nickel palladium phosphide (NiPdP) in F-43m, No. 216; ML-r2SCAN; interband imaginary permittivity ε″ at 0.5 eV: 24.2
MgAg6Ga8 in R-3; ML-r2SCAN; interband imaginary permittivity ε″ at 0.5 eV: 126
cerium gallium oxide (Ce3GaO) in Cmme, No. 67; ML-r2SCAN; interband imaginary permittivity ε″ at 0.5 eV: 65
Zr-Rh-Al compound ZrRh6Al5 in Cmmm, No. 65; ML-r2SCAN; interband imaginary permittivity ε″ at 0.5 eV: 38.0
silver cobalt germanide (Ag3CoGe8) in R3m, No. 160; ML-r2SCAN; interband imaginary permittivity ε″ at 0.5 eV: 62
strontium gold platinum arsenide (Sr2AuPt4As3) in P-4m2, No. 115; ML-r2SCAN; interband imaginary permittivity ε″ at 0.5 eV: 40.3
Sn4Ge7AsPd12 in P4/nmm, No. 129; ML-r2SCAN; interband imaginary permittivity ε″ at 0.5 eV: 89
La-Zn-Ga compound La5ZnGa4 in P4/mmm, No. 123; ML-r2SCAN; interband imaginary permittivity ε″ at 0.5 eV: 28.9
V-Mo-Co compound VMoCo in P4/nmm, No. 129; ML-r2SCAN; interband imaginary permittivity ε″ at 0.5 eV: 65
Zn-Ca-Pd-In compound ZnCaPd2In2 in P-3m1, No. 164; ML-r2SCAN; interband imaginary permittivity ε″ at 0.5 eV: 56
Cu-Al compound Cu5Al in C2/m, No. 12; ML-r2SCAN; interband imaginary permittivity ε″ at 0.5 eV: 42.9
Pu-Li compound Pu6Li5 in Immm, No. 71; ML-r2SCAN; interband imaginary permittivity ε″ at 0.5 eV: 67
Sr-Ni-Cu compound Sr3Ni2Cu3 in Cmcm, No. 63; ML-r2SCAN; interband imaginary permittivity ε″ at 0.5 eV: 57
V-Ru-Ir compound V6RuIr in Pm-3, No. 200; ML-r2SCAN; interband imaginary permittivity ε″ at 0.5 eV: 78
Ac-Sc-La compound AcScLa10 in Pmmm, No. 47; ML-r2SCAN; interband imaginary permittivity ε″ at 0.5 eV: 105
silver gallium nitride (AgGa4N) in C2/m, No. 12; ML-r2SCAN; interband imaginary permittivity ε″ at 0.5 eV: 39.8